Calculated results with some random noise added

According to approximate HSE06, the P_Si-V_Hf complex in hafnon, HfSiO4 (remark: the host may rearrange around P_Si–v_Hf(+2); the host may rearrange around P_Si–v_Hf(+1); P_Si–v_Hf can rearrange into a lower defect) has a transition level below conduction band (+2/+1) of 6.3 eV.